tetragonal SrSnAs$_2$ (space group I4/mcm) by ML-r²SCAN+rVV10 → unscreened Drude plasma energy 1.49 eV
tetragonal RhAuIn$_4$ (space group P4/mmm) by ML-r2SCAN → real dielectric function ε$_1$(633 nm) -7.3